* amorphous Ge63In22Si15 oxide: ML-r2SCAN+rVV10 (remark: a learned potential made the glass) density 4.28 g/cm³